Estimates for ideal, clean interfaces

a cubic GaAs(111)B/cubic ZnSe(111)B stack was studied in ML-r2SCAN+rVV10, where its separation work equals 1.05 J m-2.
a tetragonal TaAs(001)/TiO2(112) (I4_1/amd) stack was studied in ML-r2SCAN+rVV10 (remark: this method failed a lab check: work of separation), where its separation work equals 2.26 J m-2.